Machine-learning estimates, not calculations

According to estimated r2SCAN+rVV10, Ca(001)/RuO₂(101) (rutile structure) (remark: this method has passed no lab check, and failed one on pairs that react) has a work of interfacial separation per unit area of 3.8 J/m². According to estimated r2SCAN+rVV10, Pm-3m HfIr3(110) on Pbam Y4C5(100) has an interface separation energy of 3.4 J/m². At the estimated r2SCAN+rVV10 level, Fm3̄m CaF₂(111)/Cmc2₁ Rb₂S₃(110) shows an interface separation energy of 0.3 J/m². According to estimated r2SCAN+rVV10, Pm3̄m ScPt₃(100)/Fm3̄m SrO(100) (remark: this method failed a lab check: work of separation) has an interface separation energy of 1.1 J/m².